Surrogate-model predictions

AuCu3-type TmIn3 (110)/rhombohedral B6As (10-11) / ML-r²SCAN+rVV10 (remark: this method failed a lab check: work of separation) / work of separation per unit area: 2.66 J m⁻²
tetragonal CuMnAs (100)/cubic Ir (111) / ML-r²SCAN+rVV10 / work of separation per unit area: 3.89 J m⁻²
TiSi2 (021) (Cmcm)/cubic Ca (111) / ML-r²SCAN+rVV10 / work of separation per unit area: 2.27 J m⁻²
I4/mmm MoSi2(110) on Fm-3m PtSn2(111) / ML-r²SCAN+rVV10 / work of separation per unit area: 1.86 J m⁻²